Estimates only: a machine-learned model predicted what each named method would give, and no value below is a calculation or measurement. Some random noise has been added.

Using ML-r2SCAN+rVV10, we find that the work of adhesion (energy per area to part the interface into relaxed surfaces, leaving the impurity where the energy is lower) for Au(111) bonded to TaSi2(11-21) with hydrogen at an areal density of 13.0 nm^-2 in between (remark: this method has passed no lab check, and failed one on pairs that react) is about 1.3 J/m2.
Method: ML-r²SCAN; property: relaxed film-substrate work of separation; structure: the W(110)/V-ended V3Si(001) interface after the addition of 2/3 ML of oxygen (remark: not checked against measurements); value: about 1.91 J/m2.
What does ML-r2SCAN+rVV10 give for the relaxed work of separation (impurity left on the energetically preferred surface) of a film of Sc(0001) on VB(111) with a sheet density of 1.3e15 oxygen atoms per cm² at the interface (remark: this method has passed no lab check, and failed one on pairs that react)? 2.51 J/m2.
Note on the Ag(111)/B-ended W2B(001) interface with a sheet density of 1.2e15 sulfur atoms per cm² (remark: not checked against measurements): impurity-modified work of separation with ML-r²SCAN is 0.2 J/m2.
Using ML-r²SCAN, we find that the impurity-modified work of separation for the Cr(110)/Ta-ended tungsten carbide-structured TaN(0001) interface after the addition of a sheet density of 1.0e15 oxygen atoms per cm² (remark: not checked against measurements) is 1.53 J/m2.
The ML-r²SCAN number for the relaxed work of adhesion of Y-ended YB2(11-21) covered first with 9.7 hydrogen atoms per square nanometre and then with NiAl(110) (remark: not checked against measurements) is 0.8 J/m2.
Result for Sr-ended SrMoO3(001) covered first with 1.1e15 atoms/cm² of oxygen and then with In(101) (remark: this method has passed no lab check, and failed one on pairs that react), ML-r2SCAN+rVV10 level, interfacial work of separation: about 1.9 J/m2.
The ML-r²SCAN value of the relaxed adhesion energy (work per area to split the interface, minimized over which surface keeps the impurity) for Bi(0001)/ZrSiO4(101) with fluorine at 2.25 monolayer coverage between film and substrate (remark: not checked against measurements) is 1.37 J/m2.
The table lists the ML-r2SCAN+rVV10 relaxed work of separation for a film of CuZn(110) on Mg-ended KMgF3(001) with fluorine at a dose of 1.4e15 cm^-2 at the interface (remark: this method failed a lab check: a work of adhesion's change between two substrates) as 0.7 J/m2.
The short answer is that the ML-r²SCAN relaxed work of separation (impurity left on the energetically preferred surface) for a film of Cu(111) on TiN(110) with a sheet density of 7.9e14 sulfur atoms per cm² at the interface (remark: not checked against measurements) is 1.4 J/m2.
The short answer is that the ML-r²SCAN relaxed film-substrate work of separation for Ni2Si(100) coated with Ta(110), with hydrogen at an areal density of 2.6 nm^-2 at the boundary (remark: not checked against measurements) is 3.6 J/m2.
